Task: estimate the ML-DFT-r2SCAN result for Si-Mg-Sr-O-N glass (cation ratio Si:Mg:Sr = 76:15:9, N/(N+O) = 0.14) (remark: a learned potential made the glass).
Answer: formation energy -2.7 eV/atom

Q: What does ML-r2SCAN+D3 give for As–Sb–Se glass (21 at.% As, 7 at.% Sb and 72 at.% Se) (remark: a learned potential made the glass)?
A: The formation energy is 0.0 eV/atom.

Q: What does ML-r2SCAN+D3 give for Si–As–Te glass (11 at.% Si, 37 at.% As and 52 at.% Te) (remark: a learned potential made the glass)?
A: The formation energy is 0.1 eV/atom.

Task: estimate the ML-r2SCAN+D3 result for amorphous As48S43Se9 (remark: a learned potential made the glass).
Answer: formation energy 0.0 eV/atom

Q: What does ML-r2SCAN+D3 give for Ge–Si–Sb–Te–Se glass (19 at.% Ge, 15 at.% Si, 25 at.% Sb, 33 at.% Te and 8 at.% Se) (remark: a learned potential made the glass)?
A: The formation energy is 0.0 eV/atom.

Q: What does ML-DFT-r2SCAN give for AlSiSrOx glass (Al:Si:Sr = 43:37:20) (remark: a learned potential made the glass)?
A: The formation energy is -3.1 eV/atom.

Q: What does ML-r2SCAN+D3 give for Ge–Si–Se–S glass (4 at.% Ge, 34 at.% Si, 46 at.% Se and 16 at.% S) (remark: a learned potential made the glass)?
A: The formation energy is -0.4 eV/atom.

Q: What does ML-DFT-r2SCAN give for amorphous Si76Al16Ti8 oxynitride with 14% N (remark: a learned potential made the glass)?
A: The formation energy is -2.6 eV/atom.

Q: What does ML-DFT-r2SCAN give for GaTaOx glass (Ga:Ta = 76:24) (remark: a learned potential made the glass)?
A: The formation energy is -2.5 eV/atom.

Task: estimate the ML-DFT-r2SCAN result for SiTiAlOx glass (Si:Ti:Al = 90:6:4) (remark: a learned potential made the glass).
Answer: formation energy -2.9 eV/atom

Task: estimate the ML-DFT-r2SCAN result for amorphous Sb59Sc31Al10 oxynitride with 21% N (remark: a learned potential made the glass).
Answer: formation energy -2.0 eV/atom

Task: estimate the ML-DFT-r2SCAN result for AlSiYOx glass (Al:Si:Y = 65:26:9) (remark: a learned potential made the glass).
Answer: formation energy -3.1 eV/atom

Q: What does ML-r2SCAN+D3 give for Ga–Si–As–Te glass (7 at.% Ga, 9 at.% Si, 13 at.% As and 71 at.% Te) (remark: a learned potential made the glass)?
A: The formation energy is 0.0 eV/atom.

Task: estimate the ML-DFT-r2SCAN result for AlSiSrOx glass (Al:Si:Sr = 42:32:26) (remark: a learned potential made the glass).
Answer: formation energy -3.2 eV/atom

Q: What does ML-DFT-r2SCAN give for amorphous Al46Si39Ta15 oxynitride with 16% N (remark: a learned potential made the glass)?
A: The formation energy is -2.7 eV/atom.

Task: estimate the ML-r2SCAN+D3 result for amorphous Sb21Ge9Se70 (remark: a learned potential made the glass).
Answer: formation energy -0.1 eV/atom

Q: What does ML-r2SCAN+D3 give for Sb–Te–Se glass (24 at.% Sb, 50 at.% Te and 26 at.% Se) (remark: a learned potential made the glass)?
A: The formation energy is 0.0 eV/atom.

Task: estimate the ML-r2SCAN+D3 result for Ga–Sb–Se glass (28 at.% Ga, 21 at.% Sb and 51 at.% Se) (remark: a learned potential made the glass).
Answer: formation energy -0.4 eV/atom

Task: estimate the ML-DFT-r2SCAN result for AlSiLaOx glass (Al:Si:La = 60:24:16) (remark: a learned potential made the glass).
Answer: formation energy -3.2 eV/atom

Task: estimate the ML-DFT-r2SCAN result for amorphous Si54Y34Ti12 oxide (remark: a learned potential made the glass).
Answer: formation energy -3.3 eV/atom

Task: estimate the ML-r2SCAN+D3 result for Ga–Sb–Se glass (16 at.% Ga, 35 at.% Sb and 49 at.% Se) (remark: a learned potential made the glass).
Answer: formation energy -0.3 eV/atom

Task: estimate the ML-r2SCAN+D3 result for Si–Sb–Te–Se glass (11 at.% Si, 28 at.% Sb, 20 at.% Te and 41 at.% Se) (remark: a learned potential made the glass).
Answer: formation energy -0.2 eV/atom

Q: What does ML-r2SCAN+D3 give for amorphous Ge16S84 (remark: a learned potential made the glass)?
A: The formation energy is -0.1 eV/atom.

Task: estimate the ML-r2SCAN+D3 result for In–Ge–S glass (18 at.% In, 15 at.% Ge and 67 at.% S) (remark: a learned potential made the glass).
Answer: formation energy -0.4 eV/atom